# Properties predicted by machine learning (not calculations)

Crystal; Space group; System; Functional; Remark; Result
ThRaSi3 (thorium radium silicide); No. 107; -; ML-PBEsol+SOC; -; ρ(300 K) 45.0 μΩ-cm
MoRu7; P-6m2; Ru migration by the vacancy mechanism, path: the easiest; ML-r2SCAN on a learned potential's paths; -; migration energy barrier 2.14 eV
Ca3MgZr2TcO10; No. 11; -; ML-r²SCAN; -; enthalpy of formation -3.14 eV/atom
HfAuZn4; P6/mmm; (30-31) surface; ML-r²SCAN; -; E_ads of OOH (r2SCAN) 2.26 eV
K6RbNbSi10O26; No. 4; -; ML-r²SCAN; -; r2SCAN high-frequency relative permittivity 2.42
RhO2 on F-terminated diamond(001); -; -; ML-r2SCAN with HSE06 band edges; this method failed a lab check; n-type barrier height 2.49 eV
BaO(100)/Fe2B(001) stack; -; -; ML-r2SCAN+rVV10; this method failed a lab check; ideal work of separation 1.44 J m⁻²
Fr2Rb10LaScF18; No. 9; -; ML-r²SCAN; without LO-TO splitting; highest-frequency Γ mode without LO–TO splitting 437 cm⁻¹